crystal; space group; method; remark; result
6H-SiC(0001)–Ta2Co interface; -; ML-r2SCAN with HSE06 band edges; this method failed a lab check; electron barrier 0.9 eV
HFeSiO4; Pnma; ML-r2SCAN+U; -; shear modulus 78 GPa
GeSe2(213); I4/mcm; ML-r2SCAN+rVV10; -; surface energy 0.2 J/m2
Sr4ZrTi3O12(001); Pmmm; ML-r2SCAN; -; ionization energy 5.2 eV